Approximate values from a learned model for real and hypothetical materials (not simulated directly)

ML-r2SCAN meta-GGA run on SiO2/HfO2 (amorphous, oxide dipole layer with Pm/Ca = 75/25) (remark: a learned potential made the glass; this method failed a lab check; the HfO2 is largely crystalline) finished: gate threshold voltage shift = -0.67 V
ML-r2SCAN meta-GGA run on SiO2/HfO2 (amorphous, dipole layer: Pm oxide) (remark: a learned potential made the glass; this method failed a lab check; the HfO2 is largely crystalline) finished: gate threshold voltage shift = -0.55 V
ML-r2SCAN meta-GGA run on a-SiO2/TaO_x/a-HfO2 (10.9×10¹⁴ Ta atoms/cm² in the interlayer) (remark: a learned potential made the glass; this method failed a lab check; the HfO2 is largely crystalline) finished: gate threshold voltage shift = -0.22 V
ML-r2SCAN meta-GGA run on SiO2/HfO2 (amorphous, oxide dipole layer with Sm/Ag = 75/25) (remark: a learned potential made the glass; this method failed a lab check; the HfO2 is largely crystalline) finished: gate threshold voltage shift = -0.74 V
ML-r2SCAN meta-GGA run on SiO2/HfO2 (amorphous, oxide dipole layer with Ho/Ta = 50/50) (remark: a learned potential made the glass; this method failed a lab check; the HfO2 is largely crystalline) finished: gate threshold voltage shift = -0.15 V
ML-r2SCAN meta-GGA run on amorphous SiO2/HfO2 with an oxide layer of 75% La and 25% Ac (remark: a learned potential made the glass; this method failed a lab check; the HfO2 is largely crystalline) finished: gate threshold voltage shift = -0.64 V
ML-r2SCAN meta-GGA run on SiO2/HfO2 (amorphous, oxide dipole layer with Mo/Ce = 75/25) (remark: a learned potential made the glass; this method failed a lab check; the HfO2 is largely crystalline) finished: gate threshold voltage shift = -0.40 V
ML-r2SCAN meta-GGA run on amorphous SiO2/HfO2 with an oxide layer of 50% Be and 50% La (remark: a learned potential made the glass; this method failed a lab check; the HfO2 is largely crystalline) finished: gate threshold voltage shift = -0.35 V
ML-r2SCAN meta-GGA run on SiO2/HfO2 (amorphous, oxide dipole layer with Al/Ac = 75/25) (remark: a learned potential made the glass; this method failed a lab check; the HfO2 is largely crystalline) finished: gate threshold voltage shift = -0.14 V
ML-r2SCAN meta-GGA run on amorphous SiO2/HfO2 with an oxide layer of 75% Ra and 25% Y (remark: a learned potential made the glass; this method failed a lab check; the HfO2 is largely crystalline) finished: gate threshold voltage shift = -0.97 V
ML-r2SCAN meta-GGA run on SiO2/HfO2 (amorphous, oxide dipole layer with Ta/Tm = 50/50) (remark: a learned potential made the glass; this method failed a lab check; the HfO2 is largely crystalline) finished: gate threshold voltage shift = -0.08 V
ML-r2SCAN meta-GGA run on SiO2/HfO2 (amorphous, oxide dipole layer with Ce/V = 50/50) (remark: a learned potential made the glass; this method failed a lab check; the HfO2 is largely crystalline) finished: gate threshold voltage shift = -0.44 V
ML-r2SCAN meta-GGA run on SiO2/HfO2 (amorphous, oxide dipole layer with Po/Li = 75/25) (remark: a learned potential made the glass; this method failed a lab check; the HfO2 is largely crystalline) finished: gate threshold voltage shift = -0.94 V
ML-r2SCAN meta-GGA run on (Al,Zr)Ox-inserted amorphous SiO2/HfO2 at a cation dose of 3.6×10¹⁴ cm⁻² (50% Al, 50% Zr) (remark: a learned potential made the glass; this method failed a lab check; the HfO2 is largely crystalline) finished: gate threshold voltage shift = 0.04 V
ML-r2SCAN meta-GGA run on SiO2/HfO2 (amorphous, oxide dipole layer with Mg/Y = 50/50) (remark: a learned potential made the glass; this method failed a lab check; the HfO2 is largely crystalline) finished: gate threshold voltage shift = -0.37 V
ML-r2SCAN meta-GGA run on SiO2/HfO2 (amorphous, oxide dipole layer with Be/Nd = 75/25) (remark: a learned potential made the glass; this method failed a lab check; the HfO2 is largely crystalline) finished: gate threshold voltage shift = -0.14 V
ML-r2SCAN meta-GGA run on SiO2/HfO2 (amorphous, oxide dipole layer with Sc/Ca = 75/25) (remark: a learned potential made the glass; this method failed a lab check; the HfO2 is largely crystalline) finished: gate threshold voltage shift = -0.33 V
ML-r2SCAN meta-GGA run on SiO2/HfO2 (amorphous, oxide dipole layer with C/Mg = 75/25) (remark: a learned potential made the glass; this method failed a lab check; the HfO2 is largely crystalline) finished: gate threshold voltage shift = -0.54 V
ML-r2SCAN meta-GGA run on SiO2/HfO2 (amorphous, oxide dipole layer with La/Tc = 50/50) (remark: a learned potential made the glass; this method failed a lab check; the HfO2 is largely crystalline) finished: gate threshold voltage shift = -0.47 V
ML-r2SCAN meta-GGA run on SiO2/HfO2 (amorphous, oxide dipole layer with Y/Po = 75/25) (remark: a learned potential made the glass; this method failed a lab check; the HfO2 is largely crystalline) finished: gate threshold voltage shift = -0.68 V
ML-r2SCAN meta-GGA run on SiO2/HfO2 (amorphous, oxide dipole layer with Zr/V = 75/25) (remark: a learned potential made the glass; this method failed a lab check; the HfO2 is largely crystalline) finished: gate threshold voltage shift = -0.14 V
ML-r2SCAN meta-GGA run on SiO2/HfO2 (amorphous, oxide dipole layer with Sr/Po = 50/50) (remark: a learned potential made the glass; this method failed a lab check; the HfO2 is largely crystalline) finished: gate threshold voltage shift = -1.08 V
ML-r2SCAN meta-GGA run on SiO2/HfO2 (amorphous, oxide dipole layer with Gd/Po = 75/25) (remark: a learned potential made the glass; this method failed a lab check; the HfO2 is largely crystalline) finished: gate threshold voltage shift = -0.72 V
ML-r2SCAN meta-GGA run on SiO2/HfO2 (amorphous, oxide dipole layer with W/Ge = 75/25) (remark: a learned potential made the glass; this method failed a lab check; the HfO2 is largely crystalline) finished: gate threshold voltage shift = -0.19 V
ML-r2SCAN meta-GGA run on amorphous SiO2/HfO2 with an oxide layer of 50% B and 50% Ho (remark: a learned potential made the glass; this method failed a lab check; the HfO2 is largely crystalline) finished: gate threshold voltage shift = -0.24 V
ML-r2SCAN meta-GGA run on SiO2/HfO2 (amorphous, oxide dipole layer with Al/Pb = 75/25) (remark: a learned potential made the glass; this method failed a lab check; the HfO2 is largely crystalline) finished: gate threshold voltage shift = -0.21 V
ML-r2SCAN meta-GGA run on SiO2/HfO2 (amorphous, oxide dipole layer with Ra/Yb = 50/50) (remark: a learned potential made the glass; this method failed a lab check; the HfO2 is largely crystalline) finished: gate threshold voltage shift = -0.77 V
ML-r2SCAN meta-GGA run on SiO2/HfO2 (amorphous, oxide dipole layer with Pb/Po = 50/50) (remark: a learned potential made the glass; this method failed a lab check; the HfO2 is largely crystalline) finished: gate threshold voltage shift = -0.89 V
ML-r2SCAN meta-GGA run on SiO2/HfO2 (amorphous, oxide dipole layer with Sr/Sn = 50/50) (remark: a learned potential made the glass; this method failed a lab check; the HfO2 is largely crystalline) finished: gate threshold voltage shift = -0.64 V
ML-r2SCAN meta-GGA run on SiO2/HfO2 (amorphous, oxide dipole layer with Sr/Ti = 50/50) (remark: a learned potential made the glass; this method failed a lab check; the HfO2 is largely crystalline) finished: gate threshold voltage shift = -0.63 V
ML-r2SCAN meta-GGA run on amorphous SiO2/HfO2 with an oxide layer of 75% Ta and 25% Ba (remark: a learned potential made the glass; this method failed a lab check; the HfO2 is largely crystalline) finished: gate threshold voltage shift = -0.55 V
ML-r2SCAN meta-GGA run on amorphous SiO2/HfO2 with an oxide layer of 50% Al and 50% Gd (remark: a learned potential made the glass; this method failed a lab check; the HfO2 is largely crystalline) finished: gate threshold voltage shift = -0.21 V